Surrogate-model predictions

| compound | symmetry | case | theory | remark | result |
|---|---|---|---|---|---|
| gallium nitride | - | Ga-site Cd complexed with C in an interstitial position | surrogate HSE06 hybrid DFT | shallow levels aren't counted | charge-state transition level (+1/0) referenced to the VBM 1.74 eV |
| baddeleyite-type hafnium oxide | - | Hf-site Li complexed with Hf-site Zr | surrogate HSE06 hybrid DFT | shallow levels aren't counted | charge-state transition level (0/-1) referenced to the VBM 1.12 eV |
| 2H-molybdenum disulfide | - | S-site O complexed with Mo-site Y | ML-HSE06 hybrid DFT | shallow levels aren't counted | charge-state transition level (-1/-2) referenced to the VBM 0.78 eV |
| 4H-silicon carbide | - | Si-site Be complexed with Na in an interstitial position | surrogate HSE06 hybrid DFT | shallow levels aren't counted | charge-state transition level (0/-1) referenced to the VBM 0.55 eV |
| alpha-alumina | No. 167 | Al-site Cd complexed with Al-site Li | surrogate HSE06 hybrid DFT | shallow levels aren't counted | charge-state transition level (-1/-2) referenced to the VBM 1.73 eV |
| InGaZnO4 | P2/m | La on In's site next to W on In's site, an ordered alloy | estimated HSE06 hybrid DFT | shallow levels aren't counted | charge-state transition level (+3/+2) referenced to the VBM 2.07 eV |
| diamond cubic Si | Fd-3m | P on Si's site next to interstitial Cr | ML-estimated HSE06 hybrid DFT | shallow levels aren't counted | charge-state transition level (+1/0) referenced to the VBM 1.11 eV |
| α-quartz silica | No. 154 | O-site C complexed with Si-site Fe | ML-HSE06 hybrid DFT | shallow levels aren't counted | charge-state transition level (-2/-3) referenced to the VBM 6.41 eV |